ML-r²SCAN gives V₃Si/β-Ga₂O₃(010) a specific interfacial energy of 0.85 J/m². ML-r²SCAN predicts that Pd2Ga on O-terminated diamond(001) has a specific interfacial energy of -0.89 J/m². ML-r²SCAN gives HfC/CdZnTe₂(001) a specific interfacial energy of 1.00 J/m². ML-r²SCAN gives TaB₂/β-Ga₂O₃(2̄01) a specific interfacial energy of 0.39 J/m². ML-r²SCAN gives LaZn₅/diamond(100) a specific interfacial energy of 3.80 J/m². ML-r²SCAN gives LaRh₂/6H-SiC(0001) a specific interfacial energy of 0.91 J/m². ML-r²SCAN gives TaN/BP(110) a specific interfacial energy of -0.01 J/m². ML-r²SCAN gives V₂C/GaSb(100) a specific interfacial energy of 1.50 J/m². ML-r²SCAN gives TaGe₂/ZnO(101̄0) a specific interfacial energy of 1.19 J/m². ML-r²SCAN predicts that VPd₃/AlSb(001) has a specific interfacial energy of -0.46 J/m². ML-r²SCAN predicts that Y₃Au₂/Cd₂SeTe(001) has a specific interfacial energy of -1.51 J/m². ML-r²SCAN gives Au/BAs(001) a specific interfacial energy of 0.62 J/m².